* Rb2Pb2O3 [I213]: ML-DFT-r2SCAN electronic permittivity 4.3
* AgY2LiTe4 [P21], (10-1) face, from the bulk band edges: ML-r2SCAN+rVV10 ionization energy 5.0 eV
* Sn3AlIn3O12 [R3]: ML-DFT-r2SCAN estimated band gap 2.2 eV
* IrGaMnO6 [C2/c]: ML-r2SCAN+U bulk modulus 166 GPa
* SiGeW4Se8S4 [P-1]: ML-r2SCAN and r2SCAN+rVV10 electronic permittivity 10
* Pd15Ga10Mn7Sr4 [I4/mmm]: ML-DFT-r2SCAN plasma frequency 3.1 eV
* Ir3Ni on amorphous Al2O3: ML-DFT-r2SCAN (remark: a learned potential made the glass) unrelaxed work of separation 1.5 J/m²
* ZnYPO [R-3m], N dopant on an O site, at the chemical potential limit most favorable to the defect: ML-r2SCAN with HSE06 band edges (remark: further charges may be stable) formation energy with Fermi level in mid gap -0.3 eV